# Values estimated by a neural network

ML-r²SCAN+rVV10 run on amorphous Sr80Zr15Bi5 oxide (remark: a learned potential made the glass) finished: mass density (ρ) = 4.8 g/cm^3
ML-r²SCAN with HSE06 band edges run on NiSi₂/c-BN (110) Schottky junction (remark: this method failed a lab check) finished: Φ_Bn = 2.7 eV
ML-HSE06 hybrid DFT run on CsNbB₂O₆ (space group Pmn2₁, orthorhombic), W-for-Nb substitution (W(Nb)) (remark: further charges may be stable) finished: E(+/0) - E_VBM = 3.9 eV
ML-HSE06 hybrid DFT run on Y3Al5O12 (space group Ia-3d) finished: optical dielectric constant = 3.3
ML-r²SCAN+rVV10 run on NaGaTeS (space group Cc, monoclinic), (010) face finished: IP = 5.6 eV
ML-r2SCAN meta-GGA run on Zn₃V₂O₈ (space group P3̄c1, trigonal) finished: shear elastic modulus = 42 GPa
ML-r2SCAN meta-GGA run on amorphous La51As43Ti6 oxide (remark: a learned potential made the glass) finished: estimated bandgap energy with band tails included = 3.8 eV
ML-r2SCAN meta-GGA run on Yb₂Ho₆TeSe₃O₂₄ (space group Pnna, orthorhombic) (remark: 4f levels left out) finished: estimated bandgap = 0.5 eV
ML-r2SCAN meta-GGA run on BaAuGaSe₃ (space group P4cc, tetragonal), (110) face finished: IP = 5.1 eV
ML-r²SCAN+rVV10, from the Fermi surface run on TiTa₂S₉ (space group P2₁/m, monoclinic) finished: mean intraband plasma frequency = 2.1 eV
ML-r2SCAN meta-GGA run on Ba3La6Tl4Zn6Pt8 (space group Amm2) finished: bare plasma frequency ω_pl = 2.5 eV
ML-r2SCAN meta-GGA run on SiO₂/HfO₂ (amorphous, oxide dipole layer with Be/Hg = 75/25) (remark: a learned potential made the glass; this method failed a lab check; the HfO2 is largely crystalline) finished: threshold voltage shift ΔV_th = -0.32 V
ML-r2SCAN meta-GGA run on Nb5Rh4Pt (space group P4/mmm) finished: estimated bandgap = 0.0 eV
ML-r²SCAN+rVV10 with HSE06 band edges run on ZnGa₂O₄ (110)/AgInS₂ (101) heterojunction finished: ΔE_v (ZnGa₂O₄ relative to AgInS₂) = -2.2 eV
ML-HSE06 hybrid DFT run on Cs₂PaY₂S₆ (space group P2₁/c, monoclinic) finished: estimated bandgap = 2.0 eV
ML-r²SCAN+rVV10 run on HfTeSe (2L) (remark: this method failed a lab check) finished: ideal work of separation = 0.29 J/m²
ML-r²SCAN+rVV10 with HSE06 band edges run on P42/mnm ZnF2(100) on Cmcm YBO3(100) finished: ΔE_v (ZnF₂ relative to YBO₃) = -1.3 eV
ML-HSE06 hybrid DFT run on HgCd₃Se₄ (space group Pmn2₁, orthorhombic), Sn-for-Cd substitution (Sn(Cd)) (remark: further charges may be stable) finished: E(+/0) - E_VBM = 1.1 eV
ML-r2SCAN meta-GGA run on HfZr4Zn (space group C2/m) finished: E_form = 0.0 eV atom⁻¹
an ML model of a dielectric-dependent hybrid+SOC run on LaGa₀.₇₅Lu₀.₂₅O₃/K₀.₅Ag₀.₅Nb₀.₂₅Sb₀.₇₅O₃ on La₀.₅Y₀.₅ScO₃(001) (remark: this method failed a lab check) finished: ΔE_c (K₀.₅Ag₀.₅Nb₀.₂₅Sb₀.₇₅O₃ relative to LaGa₀.₇₅Lu₀.₂₅O₃) = -3.5 eV
ML-r2SCAN meta-GGA run on Ag₈CrAl₆TcF₃₂ (space group P1̄, triclinic), (010) face finished: IP = 4.8 eV
ML-r2SCAN meta-GGA run on HfCO₄ (space group Pbcn, orthorhombic) finished: E_form = -2.5 eV atom⁻¹
ML-PBEsol+SOC run on Pt₃Se₂ (space group Cm, monoclinic) finished: bulk resistivity at room temperature = 29 μΩ-cm
ML-r²SCAN+rVV10 with HSE06 band edges run on PdTe₂ (0001)/4H SiC (101̄0) (remark: this method failed a lab check) finished: Φ_Bn = 1.6 eV